Machine-learning estimates for known or invented materials (not calculations)

We ran ML-r²SCAN+rVV10 on the (001) surface of BiSb2S5 in C2/m and found that its IP is 5.83 eV.